Estimates for ideal, clean interfaces

Fm-3m HoAs (100) on a Fm-3m ScAs (100) substrate; ML-predicted r2SCAN+rVV10; work of separation 0.8 J/m²
Pbcn W<sub>2</sub>C (010) on a R-3c ScBO<sub>3</sub> (10-11) substrate; ML-predicted r2SCAN+rVV10 (remark: this method failed a lab check: work of separation); work of separation 1.75 J/m²